Estimated by a model fitted to DFT

At the ML-estimated DFT-HSE06 level, a tellurium atom occupying a nitrogen lattice site complexed with a silicon atom occupying an aluminum lattice site in aluminium nitride shows a pairing energy (energy cost of separating the pair) for Si_Al^• + Te_N^× -> (Si_Al–Te_N)^• of 0.68 eV.

According to ML-estimated DFT-HSE06, a copper atom occupying an indium lattice site complexed with a carbon atom occupying a phosphorus lattice site in indium(III) phosphide has a pairing energy (energy cost of separating the pair) for p-type limit, E_F = E_v of 0.56 eV.